Estimates, from a fitted model

Columns: ML-estimated formation enthalpy per atom [eV per atom]; ML-estimated volume per atom [Å³]
Na1 O8 Rb3 U2 [#164]: -2.86 17.29
K₁.₉Cs₁.₁ThF₇: -3.67 19.48
Co6 Th1: -0.14 13.97
Pr1 Th2: -0.04 33.9
U1 Y2 [#227]: 0.02 29.8
Pd5 Th1: -0.62 17.37
PaCl3O [C2/m]: -2.60 25.2
Se3 Th1: -1.52 26.8